| Crystal | Symmetry | Functional | Energy separation between the two lowest conduction bands [eV] |
|---|---|---|---|
| monoclinic Bi₂PbBr₂Cl₂ | C2/m | ML-r2SCAN+rVV10 | 0.66 |
| cubic lithium potassium yttrium fluoride Li₂KYF₆ | Fm3̄m | ML-r²SCAN | 1.03 |
| triclinic Cu₂Li₂Si₅O₁₃ | P1̄ | ML-r²SCAN | 0.05 |
| orthorhombic thallium silver calcium bromide Tl₂AgCaBr₅ | Cmc2₁ | ML-r2SCAN+rVV10 | 0.29 |
| trigonal zirconium cadmium ruthenium bromide ZrCd₂Ru₃Br₁₈ | P31m | ML-r2SCAN+rVV10 | 0.14 |
| tetragonal magnesium aluminum selenide MgAl₂Se₄ | I4̄ | ML-r2SCAN+rVV10 | 0.37 |
| CsGa2H3As2O10 | P21/c | ML-r²SCAN | 1.39 |
| monoclinic mercury vanadium oxide Hg₃V₂O₆ | C2/m | ML-r²SCAN | 0.57 |
| triclinic C₂₄H₃₀Cr₂O₁₈P₆ | P1̄ | ML-r2SCAN+rVV10 | 0.05 |
| triclinic C₃₄H₃₅Ta₃O₂ | P1 | ML-r2SCAN+rVV10 | 0.10 |
| trigonal francium potassium iodide Fr₂KI₃ | P3̄m1 | ML-r2SCAN+rVV10 | 1.11 |
| monoclinic C₈H₁₆N₂Sr₂S₂ | P2₁/c | ML-r2SCAN+rVV10 | 0.02 |
| Cs3NaCr2O8 | P-3m1 | ML-r²SCAN | 0.01 |
| monoclinic potassium thallium tin sulfide KTlSnS₂ | C2/m | ML-r2SCAN+rVV10 | 0.66 |
| K2Mg3S4 | P2/c | ML-r2SCAN+rVV10 | 0.78 |
| KF3 | P6122 | ML-r²SCAN | 0.02 |
| triclinic Cu₄Sr₅Sb₂SO₃ | P1̄ | ML-r2SCAN+rVV10 | 0.35 |
| trigonal ScRbSiO₄ | P31c | ML-r²SCAN | 0.44 |
| monoclinic MgSiAsP | Cc | ML-r2SCAN+rVV10 | 0.74 |
| triclinic C₁₃H₁₄O₄ | P1̄ | ML-r2SCAN+rVV10 | 0.06 |
| triclinic GaAlMg₂La₂Te₄S₄ | P1̄ | ML-r2SCAN+rVV10 | 0.33 |
| triclinic Ca₃Ba₃As₂N₂ | P1̄ | ML-r²SCAN | 0.25 |
| monoclinic Al₂CsH₃P₂O₁₀ | P2₁/c | ML-r²SCAN | 1.18 |
| monoclinic H₃₆BrN₂₄Cl₃ | P2₁/c | ML-r2SCAN+rVV10 | 0.07 |